Neural-network predictions for known or invented materials

We ran ML-DFT-r2SCAN on Y5Th2Ir6 (Pm, no. 6) and found that its ΔEf is -0.93 eV atom⁻¹.
When K4GeTe4 (P4_2/nmc, no. 137) is calculated with ML-r2SCAN+rVV10, the electron band mass is 0.71 m_e.
When H_i in strontium gallium tantalate (I4/m, no. 87) (in the growth environment that most promotes this defect) is calculated with ML-r2SCAN with HSE06 band edges (remark: further charges may be stable), the formation energy with the Fermi level at midgap is 1.55 eV.
We ran ML-DFT-r2SCAN on La2MgO2Se2 (P-4m2, no. 115) (remark: without LO-TO splitting) and found that its maximum zone-center phonon frequency (no LO-TO splitting) is 479 cm-1.
We ran ML-DFT-r2SCAN on Ba3Mn2VCoGe6Mo2 (P3m1, no. 156) and found that its modulus of elasticity in shear is 38.5 GPa.
When PbSn2GeTe4 (Cm, no. 8) is calculated with ML-r2SCAN+rVV10, the electron band mass is 0.192 m_e.
When Mg2O3 (P2/m, no. 10) is calculated with ML-r2SCAN+U, the ΔEf is -2.31 eV atom⁻¹.
We ran ML-DFT-HSE06 on Ba2Ag2SbAs (P-6m2) and found that its estimated band gap Eg is 0.33 eV.